Values estimated by a neural network (not first-principles results)

We ran ML-DFT (r2SCAN) on rhombohedral Na2TlInF6 [No. 146] and found that its ZPVE is 38.4 meV/atom.

We ran ML-DFT (r2SCAN) on orthorhombic RbHSO4 [No. 19] and found that its ZPVE is 116 meV/atom.